Estimates, from a fitted model

# ML-estimated band gap energy [eV]; ML-estimated dielectric constant; ML-estimated compression modulus [GPa]
Ga1.5Cu0.5S2.6 | 2.44 9 61
Sm₀.₀₂Nd₁.₉₈S₃O₁₂ | 6.94 8 57
HgI₀.₆Cl₀.₄ | 2.57 16 16.8
tetragonal TmBiP₂O₈ (I4₁/amd) | 4.63 17 104
Na2BaV4O12 | 2.75 9 39.5
BaSnAs₂ | 0.67 18 42.5
Ga3Pb4ClO8 | 3.14 27 61
trigonal LiScSe₂ (P3̄m1) | 2.15 20 47.4
K₃V₂S₁₁ | 1.58 8 17.2
In₃.₆₈Ga₀.₃₂GeSb₂Te | 0.33 18 47.5
K₂Pb₃C₃O₉Cl₂ | 4.15 18 36.9
tetragonal Pr₂IBrO₂ (P4/nmm) | 4.55 13 40.4
YP₀.₇₅V₀.₂₅Se₂O₈ | 3.11 11 50
Li₂RuC₂ | 1.52 14 89
Sr₃Ge₂O₅F₄ | 5.54 10 74
Rb₄GeP₄Se₁₁.₅₂S₀.₄₈ | 2.04 9 14.7
ZnSb₀.₀₄Al₁.₉₆Se₄ | 3.20 9 47.7
MoSr2O5 | 3.51 14 70
FeY(SeO₃)₃ | 2.74 12 49.9
CrC₀.₉₄Si₀.₀₆N₂ | 2.09 11 108
CdPbS₂ | 1.72 42 51
B₂Te₃ | 1.58 10 23.2
Cs2AgBiBr3.13I2.87 | 2.06 13 21.2
La3Ag0.82SnS6.97O0.03 (P63) | 2.43 16 59
Ce₂SrAs₂S₆ | 1.81 15 48.1
KSmSiHgSe₅ | 2.20 15 30.0
Ga₂S₂₁Sn₃Ta₆ | 1.24 33 43.4
tetragonal Ag₂EuGeSe₄ (I4̄2m) | 1.73 13 41.8
Cs₄P₅Co₂Se₁₇ | 1.80 8 18.1
TlCr0.94As0.06Te2 | 0.16 28 34.9
Rb3InP2 | 1.25 10 20.1
Ga₀.₂In₀.₈P | 1.62 12 71